Estimates, from a fitted model

# ML-estimated resistivity ρ [microhm-centimetres]
Ga3Tl2: 29.4
CeP₂Rh₂: 104
Cr₆NiSi₆: 153
ErIrSn₂: 63
CePtPb₃.₇Zn₀.₃: 80
CeGa₂Si₂: 43.9
Ga₂Ni₇: 34.0
AgNi₂Se₂: 91
Zn9.23Mg0.8Co2.84: 30.1
Re0.85Os0.15: 21.0
Ga₂Mn: 92
gadolinium disilicide (GdSi₂): 34.5
Mg₁.₄Cd₀.₆Co₁₂As₇: 198
PdCrS2: 108
YbTlRu2: 58
W0.95Mo0.05 (Im-3m): 6.4